* KI(100) (Fm-3m)/BaF2(111) (Fm-3m) heterointerface: ML-r2SCAN+rVV10 with HSE06 band edges valence band lineup (KI measured from BaF2) 3.27 eV
* Sc4Ni4La3 in I-43m: ML-r2SCAN, quasi-harmonic to first order average linear CTE at 300 K (r2SCAN) 10.7 10⁻⁶/K